Estimated by a model fitted to DFT

NiSi2 (110)/ScPd3 (111); ML-predicted r2SCAN+rVV10; W_sep 3.36 J/m^2
Fm-3m ScSb(100) on C2/m NbAs2(20-1); ML-predicted r2SCAN+rVV10; W_sep 1.23 J/m^2
AgInS2 (110)/CaMg2Sb2 (0001); ML-predicted r2SCAN+rVV10; W_sep 0.93 J/m^2
TiAlN2 (110) [rock salt (100)]/ThP (100); ML-predicted r2SCAN+rVV10; W_sep 1.18 J/m^2
Ta (110)/CrB-type YSi (010); ML-predicted r2SCAN+rVV10 (remark: this method has passed no lab check, and failed one on pairs that react); W_sep 2.45 J/m^2
MgB9N (0001)/WSe2 (0001); ML-predicted r2SCAN+rVV10; W_sep 0.44 J/m^2
CrO2 (110)/TiB (001); ML-predicted r2SCAN+rVV10; W_sep 5.44 J/m^2
Fm-3m Pt(100) on I4/mcm KInTe2(211); ML-predicted r2SCAN+rVV10 (remark: this method failed a lab check: work of separation); W_sep 1.97 J/m^2
Mo2N (001)/CaCl2 (010); ML-predicted r2SCAN+rVV10 (remark: this method failed a lab check: work of separation); W_sep 0.63 J/m^2
fcc Co (110)/Ti3Ge (110); ML-predicted r2SCAN+rVV10; W_sep 4.16 J/m^2
Li (110)/zircon-type ScPO4 (100); ML-predicted r2SCAN+rVV10 (remark: this method failed a lab check: a work of adhesion's change between two substrates); W_sep 1.09 J/m^2
ScGe (111)/RuAl (110); ML-predicted r2SCAN+rVV10; W_sep 3.14 J/m^2
P63/mmc La(0001) on F-43m BAs(111)B; ML-predicted r2SCAN+rVV10 (remark: this method failed a lab check: work of separation); W_sep 2.48 J/m^2
V (100)/Co2MnGa (110); ML-predicted r2SCAN+rVV10; W_sep 4.52 J/m^2
Ir (110)/PbBi2S4 (001); ML-predicted r2SCAN+rVV10 (remark: this method failed a lab check: work of separation); W_sep 2.59 J/m^2
MgCu2 (111)/TbZn (100); ML-predicted r2SCAN+rVV10; W_sep 2.95 J/m^2